Surrogate-model predictions

surrogate HSE06 run on indium phosphide, Be-on-In substitution adjacent to a Ta-on-In substitution finished: association energy (neutral defects, positive = bound) = 1.51 eV
estimated HSE06 run on carbon (Fd-3m), Cr at a substitutional site adjacent to interstitial C finished: association energy (n-type limit, EF = Ec, positive = bound) = 4.19 eV
estimated HSE06 run on InGaZnO4 (P2/m), Ca on In's site next to Nb on Zn's site, an ordered alloy finished: association energy (Ca_In^{1-} + Nb_Zn^{2+} → (Ca_In–Nb_Zn)^{1+}, positive = bound) = 0.7 eV
ML-predicted HSE06 run on 4H-silicon carbide, Mn at an interstitial site adjacent to O at an interstitial site finished: association energy (Mn_i^{2+} + O_i^{1+} → (Mn_i–O_i)^{3+}, positive = bound) = 1.11 eV
ML-estimated HSE06 run on monoclinic hafnia (P21/c), As-on-Hf substitution adjacent to Cr at an interstitial site finished: association energy (As_Hf^{1-} + Cr_i^{1-} → (As_Hf–Cr_i)^{2-}, positive = bound) = 1.52 eV
estimated HSE06 run on corundum (aluminum oxide), Li-on-Al substitution adjacent to a Sr-on-Al substitution finished: association energy (Li_Al^{2-} + Sr_Al^{1-} → (Li_Al–Sr_Al)^{3-}, positive = bound) = -0.65 eV
estimated HSE06 run on CuAu-I ordered In0.5Ga0.5As (P-4m2), Mn-on-In substitution adjacent to a Te-on-As substitution, an ordered alloy finished: association energy (Mn_In^{1-} + Te_As^{1+} → (Mn_In–Te_As)^{0}, positive = bound) = 0.54 eV
ML-HSE06 run on β-gallium(III) oxide, As-on-Ga substitution adjacent to a Mo-on-Ga substitution finished: association energy (As_Ga^{1+} + Mo_Ga^{1+} → (As_Ga–Mo_Ga)^{2+}, positive = bound) = -0.14 eV
ML-predicted HSE06 run on rhombohedral LaAlO3 (R-3c), Be on La's site next to P on Al's site finished: association energy (Be_La^{1-} + P_Al^{0} → (Be_La–P_Al)^{1-}, positive = bound) = 0.83 eV
ML-estimated HSE06 run on magnesium oxide, I-on-O substitution adjacent to a P-on-O substitution finished: association energy (I_O^{1+} + P_O^{3+} → (I_O–P_O)^{4+}, positive = bound) = 0.3 eV
ML-predicted HSE06 run on gallium nitride, Cd-on-Ga substitution adjacent to Cr at an interstitial site finished: association energy (Cd_Ga^{1-} + Cr_i^{3+} → (Cd_Ga–Cr_i)^{2+}, positive = bound) = 1.98 eV
surrogate HSE06 run on zinc oxide, Mg-on-Zn substitution adjacent to a Si-on-O substitution finished: association energy (Mg_Zn^{0} + Si_O^{1+} → (Mg_Zn–Si_O)^{1+}, positive = bound) = 0 eV
ML-predicted HSE06 run on monoclinic zirconium dioxide, Si-on-Zr substitution adjacent to a Zr-on-O antisite defect finished: association energy (Si_Zr^{0} + Zr_O^{6+} → (Si_Zr–Zr_O)^{6+}, positive = bound) = 2.29 eV
surrogate HSE06 run on alpha-quartz SiO2 (P3221), Ca on Si's site next to interstitial H finished: association energy (Ca_Si^{2-} + H_i^{1-} → (Ca_Si–H_i)^{3-}, positive = bound) = -1.11 eV
ML-HSE06 run on cubic Sc2O3 (Ia-3), Al on Sc's site next to W on Sc's site finished: association energy (Al_Sc^{1-} + W_Sc^{2-} → (Al_Sc–W_Sc)^{3-}, positive = bound) = 0.25 eV
ML-predicted HSE06 run on germanium, S at a substitutional site adjacent to Li at an interstitial site finished: association energy (S_Ge^{0} + Li_i^{1+} → (S_Ge–Li_i)^{1+}, positive = bound) = 0.61 eV
estimated HSE06 run on ordered Hf0.5Zr0.5O2 (Pc), S-on-O substitution adjacent to interstitial O, an ordered alloy finished: association energy (n-type limit, EF = Ec, positive = bound) = 0.52 eV
estimated HSE06 run on molybdenite (molybdenum disulphide) (P63/mmc), Mg-on-Mo substitution adjacent to a Zn-on-Mo substitution finished: association energy (neutral defects, positive = bound) = 1.18 eV
ML-predicted HSE06 run on h-boron nitride, Sn-on-B substitution adjacent to Fe at an interstitial site finished: association energy (Sn_B^{1+} + Fe_i^{1+} → (Sn_B–Fe_i)^{2+}, positive = bound) = -0.8 eV
estimated HSE06 run on gallium arsenide, Na-on-Ga substitution adjacent to a Sc-on-Ga substitution finished: association energy (Na_Ga^{1-} + Sc_Ga^{0} → (Na_Ga–Sc_Ga)^{1-}, positive = bound) = 0.05 eV
ML-HSE06 run on rutile titanium dioxide (P42/mnm), Nb-on-Ti substitution adjacent to a Zr-on-Ti substitution finished: association energy (Nb_Ti^{0} + Zr_Ti^{0} → (Nb_Ti–Zr_Ti)^{0}, positive = bound) = -0.03 eV
ML-estimated HSE06 run on zinc-blende SiGe (F-43m), Au on Si's site next to N on Ge's site, an ordered alloy finished: association energy (Au_Si^{0} + N_Ge^{0} → (Au_Si–N_Ge)^{0}, positive = bound) = 1.42 eV
estimated HSE06 run on disilicon dinitride oxide (Cmc21), I-on-N substitution adjacent to a N-on-O antisite defect finished: association energy (I_N^{2-} + N_O^{1-} → (I_N–N_O)^{3-}, positive = bound) = -0.67 eV
surrogate HSE06 run on hafnium silicate (I41/amd), K-on-Si substitution adjacent to a Hf vacancy finished: association energy (K_Si^{3-} + V_Hf^{4-} → (K_Si–V_Hf)^{7-}, positive = bound) = -1.47 eV
ML-estimated HSE06 run on aluminum nitride, Mo-on-Al substitution adjacent to a Zr-on-Al substitution finished: association energy (neutral defects, positive = bound) = 1.11 eV
ML-predicted HSE06 run on silicon, Mg at a substitutional site adjacent to Sc at a substitutional site finished: association energy (Mg_Si^{0} + Sc_Si^{0} → (Mg_Si–Sc_Si)^{0}, positive = bound) = 1.75 eV
ML-predicted HSE06 run on α-quartz germania (P3121), Be-on-Ge substitution adjacent to a Mg-on-Ge substitution finished: association energy (neutral defects, positive = bound) = 2.06 eV
ML-predicted HSE06 run on ceria (cerium dioxide) (Fm-3m), As-on-O substitution adjacent to a Mo-on-Ce substitution finished: association energy (As_O^{1-} + Mo_Ce^{0} → (As_O–Mo_Ce)^{1-}, positive = bound) = 1.22 eV
ML-estimated HSE06 run on bixbyite yttria, Ba-on-Y substitution adjacent to a Zn-on-Y substitution finished: association energy (Ba_Y^{0} + Zn_Y^{1+} → (Ba_Y–Zn_Y)^{1+}, positive = bound) = 1.16 eV
ML-predicted HSE06 run on bixbyite indium(III) oxide, La-on-In substitution adjacent to a Zr-on-In substitution finished: association energy (La_In^{1+} + Zr_In^{1+} → (La_In–Zr_In)^{2+}, positive = bound) = -0.11 eV